formula; symmetry; method; result
YHf₅Zr₁₀O₂₉F; #1; ML-DFT (r2SCAN); r2SCAN electronic dielectric constant 5.6
Rb₆PtTe₂; #71; ML-DFT (r2SCAN); r2SCAN electronic dielectric constant 3.8
Sr₂ScCu₂GaO₇; #46; ML-r2SCAN and HSE06; electronic dielectric constant 4.1
Ca₃MoO₆; #146; ML-hybrid DFT (HSE06); electronic dielectric constant 3.9